Machine-learning estimates, not calculations

We ran ML-estimated r2SCAN+rVV10 on Hf2Ge (101) (I4/mcm) on chromium aluminum carbide (10-10) (P63/mmc) and found that its work per unit area to separate the interface into two free surfaces is 2.6 J/m².
We ran ML-estimated r2SCAN+rVV10 on yttrium tantalate (001) (P2/c) on titanium dioxide (101) (I41/amd) and found that its work per unit area to separate the interface into two free surfaces is 1.3 J/m².
When triiron aluminide (111) (Fm-3m) on cadmium metaarsenate (10-10) (P-31m) is calculated with ML-estimated r2SCAN+rVV10 (remark: this method failed a lab check: work of separation), the work per unit area to separate the interface into two free surfaces is 3.6 J/m².
We ran ML-estimated r2SCAN+rVV10 on PtIn2 (111) (Fm-3m) on calcium (100) (Fm-3m) and found that its work per unit area to separate the interface into two free surfaces is 1.9 J/m².
We ran ML-estimated r2SCAN+rVV10 on tantalum arsenide (001) (I41md) on Ir4Si5 (100) (P21/m) and found that its work per unit area to separate the interface into two free surfaces is 3.3 J/m².
We ran ML-estimated r2SCAN+rVV10 on molybdenum diboride (10-11) (R-3m) on magnesium orthosilicate (100) (Pnma) (remark: this method failed a lab check: work of separation) and found that its work per unit area to separate the interface into two free surfaces is 1.5 J/m².
We ran ML-estimated r2SCAN+rVV10 on ZrCoBi (110) (F-43m) on RbSmS2 (10-14) (R-3m) and found that its work per unit area to separate the interface into two free surfaces is 1.1 J/m².
When niobium-tin (110) (Pm-3n) on yttrium orthoaluminate (001) (Pnma) is calculated with ML-estimated r2SCAN+rVV10 (remark: this method failed a lab check: work of separation), the work per unit area to separate the interface into two free surfaces is 2.2 J/m².
When the zirconia (111) (baddeleyite type)–platinum (001) interface is calculated with ML-estimated r2SCAN+rVV10 (remark: this method failed a lab check: a work of adhesion's change between two substrates), the reversible work per unit area to separate the interface into two free surfaces is 1.3 J/m².
When yttrium dihydride (111) (Fm-3m) on copper monotelluride (001) (Pmmn) is calculated with ML-estimated r2SCAN+rVV10, the work per unit area to separate the interface into two free surfaces is 1.1 J/m².
When Fm-3m La(100) on P-6m2 MoP(10-10) is calculated with ML-estimated r2SCAN+rVV10, the work per unit area to separate the interface into two free surfaces is 3.6 J/m².
When CuAl (11-2) (C2/m) on rhenium (10-11) (P63/mmc) is calculated with ML-estimated r2SCAN+rVV10, the work per unit area to separate the interface into two free surfaces is 4.5 J/m².
When P63/mmc Zr(0001) on Pnma CsPbBr3(010) is calculated with ML-estimated r2SCAN+rVV10 (remark: this method failed a lab check: work of separation), the work per unit area to separate the interface into two free surfaces is 1.9 J/m².
We ran ML-estimated r2SCAN+rVV10 on copper tantalum sulfide (100) (P-43m) on terbium nitride (100) (Fm-3m) and found that its work per unit area to separate the interface into two free surfaces is 1.1 J/m².
We ran ML-estimated r2SCAN+rVV10 on HfGeTe4 (010) (Cmc21) on cadmium silicon arsenide (110) (I-42d) and found that its work per unit area to separate the interface into two free surfaces is 0.3 J/m².
When indium antimonide (110) (F-43m) on hafnium trisulfide (001) (P21/m) is calculated with ML-estimated r2SCAN+rVV10, the work per unit area to separate the interface into two free surfaces is 0.2 J/m².
We ran ML-estimated r2SCAN+rVV10 on P63/mmc Ru(0001) on Fm-3m NaBr(110) (remark: this method failed a lab check: work of separation) and found that its work per unit area to separate the interface into two free surfaces is 0.7 J/m².
When P213 RhSi(111) on Fm-3m ThN(111) is calculated with ML-estimated r2SCAN+rVV10, the work per unit area to separate the interface into two free surfaces is 4.5 J/m².
We ran ML-estimated r2SCAN+rVV10 on titanium monoxide (201) (C2/m) on NbRh3 (100) (Pm-3m) and found that its work per unit area to separate the interface into two free surfaces is 3.6 J/m².
We ran ML-estimated r2SCAN+rVV10 on indium monotelluride (100) (Fm-3m) on iridium oxide (100) (P42/mnm) and found that its work per unit area to separate the interface into two free surfaces is 1.7 J/m².
We ran ML-estimated r2SCAN+rVV10 on Fm-3m SrCl2(111) on Fm-3m PbF2(111) and found that its work per unit area to separate the interface into two free surfaces is 0.5 J/m².
We ran ML-estimated r2SCAN+rVV10 on osmium (0001) (P63/mmc) on Ti9Se2 (100) (Pbam) and found that its work per unit area to separate the interface into two free surfaces is 5.1 J/m².
We ran ML-estimated r2SCAN+rVV10 on YIr2 (111) (Fd-3m) on lanthanum tristannide (110) (Pm-3m) and found that its work per unit area to separate the interface into two free surfaces is 3.3 J/m².
We ran ML-estimated r2SCAN+rVV10 on P-4m2 AlInAs2(001) [zincblende (100)] on Fm-3m CaS(100) and found that its work per unit area to separate the interface into two free surfaces is 0.8 J/m².
We ran ML-estimated r2SCAN+rVV10 on the tugarinovite-type molybdenum dioxide (010)–bismuth (0001) interface (remark: this method has passed no lab check, and failed one on pairs that react) and found that its reversible work per unit area to separate the interface into two free surfaces is 0.4 J/m².
When chromium aluminum carbide (0001) (P63/mmc) on alumina (0001) (R-3c) is calculated with ML-estimated r2SCAN+rVV10 (remark: this method failed a lab check: work of separation), the work per unit area to separate the interface into two free surfaces is 2.3 J/m².
When YCo5 (10-10) (P6/mmm) on BaPd (010) (Cmcm) is calculated with ML-estimated r2SCAN+rVV10, the work per unit area to separate the interface into two free surfaces is 2.2 J/m².
When CuPN2 (101) (I-42d) on PbTi3O7 (001) (P21/m) is calculated with ML-estimated r2SCAN+rVV10, the work per unit area to separate the interface into two free surfaces is 1 J/m².
When RuGe (100) (P213) on yttrium tantalate (11-1) (P2/c) is calculated with ML-estimated r2SCAN+rVV10, the work per unit area to separate the interface into two free surfaces is 1 J/m².
We ran ML-estimated r2SCAN+rVV10 on neodymium disulfide (010) (P21/c) on copper cadmium tin sulfide (001) (I-42m) and found that its work per unit area to separate the interface into two free surfaces is 0.8 J/m².
When Pm-3n W(110) on Im-3m Na(110) is calculated with ML-estimated r2SCAN+rVV10, the work per unit area to separate the interface into two free surfaces is 1.5 J/m².
We ran ML-estimated r2SCAN+rVV10 on neodymium monotelluride (100) (Fm-3m) on barium titanate (100) (P4mm) (remark: this method failed a lab check: work of separation) and found that its work per unit area to separate the interface into two free surfaces is 1.4 J/m².